Every entry in this file is a machine-learned estimate of what the listed functional would return, not a calculated or measured result. Some random noise has been added.

For the binding energy (cost of moving the two defects far apart, all species neutral) of the 1NN complex of C at an interstitial site with the S_i defect in Sc2O3 (Ia-3), estimated HSE06 yields about 2.5 eV.
Our estimated HSE06 estimate of the defect-pair binding energy (all species neutral, positive for attraction) for a single C atom replacing S paired with the Ta interstitial at nearest-neighbour distance in ZnS (F-43m) is about 5.4 eV.
We consider Li substituting for In as a nearest neighbour of an interstitial Ni atom in InGaAs2 (P-4m2) (remark: all defects neutral), for which the estimated HSE06 binding energy is about 0.98 eV.
Checked the estimated HSE06 association energy (energy released on pairing, with all species neutral) for vanadium on the Si sublattice paired with a vacancy left by a missing O atom at nearest-neighbour distance in hafnon, HfSiO4 and got 0.8 eV.
The predicted defect-pair binding energy (all species neutral, positive for attraction) for the C-on-Zn substitution paired with the As_Zn substitutional defect at nearest-neighbour distance in zinc-blende ZnSe, using estimated HSE06, is 1.0 eV.
The estimated HSE06 number for the pair binding energy of the H_i defect paired with a vacant O site at nearest-neighbour distance in bixbyite Y2O3 (remark: all defects neutral) is 3.4 eV.
Within the estimated HSE06 approximation, the pair binding energy for the nearest-neighbour pair of P substituting for Mo and substitutional Sn on the Te site in monolayer MoTe2 (remark: all defects neutral) takes the value 1.58 eV.
In estimated HSE06, the binding energy associated with the Mo_i defect and the N interstitial side by side in GaSb (F-43m) (remark: all defects neutral) is 2.65 eV.
Question: For Re substituting for Be immediately neighbouring a single La atom replacing Be in wurtzite BeO, what is the neutral-state binding energy in estimated HSE06? Answer: 1.0 eV.
According to estimated HSE06, the pairing energy (isolated neutral defects minus neutral pair, positive if bound) for a single Be atom replacing Cu directly beside interstitial Ti in cuprite Cu2O equals about 1.3 eV.
Method: estimated HSE06; property: neutral complex binding energy; structure: one Cr atom in an interstitial position trapped at the N vacancy in BN (F-43m); value: 6.2 eV.
As for the nearest-neighbour configuration of the Zn interstitial and the Au_i defect in Sc2O3 (remark: all defects neutral), the pair binding energy with estimated HSE06 comes out at about 2.58 eV.
As for the first-neighbour pair formed by interstitial Ta and one Mo atom in an interstitial position in In2O3, the binding energy (energy released when two neutral defects form a neutral pair) with estimated HSE06 comes out at 1.2 eV.
With estimated HSE06, the binding energy (neutral pair relative to its separate neutral parts, positive if bound) for CdTe (F-43m) containing substitutional Cl on the Te site and a single Sn atom replacing Cd as nearest neighbours is 0.9 eV.
